Output of a DFT surrogate for possibly hypothetical materials (not first-principles results).

Compound; Symmetry; Method; Stiffness coefficient c11 [GPa]
La2Pd3FeAl2; P3m1; ML-r2SCAN; 134
L21 Au2TiIn; -; ML-r2SCAN; 140
Tl3Se; R-3m; ML-r2SCAN+rVV10; 42
SrY2In3; P4/mmm; ML-r2SCAN; 59
Ra2IBrF2; P4mm; ML-r2SCAN+rVV10; 66
Cd2As3P; C2; ML-r2SCAN+rVV10; 87
La2Ta(CN)2; Ibam; ML-r2SCAN; 267
Pr4Al9Zn3In4; I4mm; ML-r2SCAN; 113
Ti6Al15V6W13; R-3m; ML-r2SCAN; 318
BaNiAlSi2; P42/mmc; ML-r2SCAN; 146
Ni4ZnSb; C2/m; ML-r2SCAN; 255
Sr2BiPdO6; P21/c; ML-r2SCAN; 201